# Properties predicted by machine learning

Calculations on N on S's site in SrY2S4 (C2/m) (in the growth that favours it most) with ML-r2SCAN+rVV10 with HSE06 band edges (remark: further charges may be stable) yield an energy of defect formation with the Fermi level at the gap centre of 1.74 eV.